Surrogate-model predictions

[surrogate r2SCAN+rVV10] Fm-3m HoS(100) on Fm-3m Al(111): work of interfacial separation = 1.2 J/m^2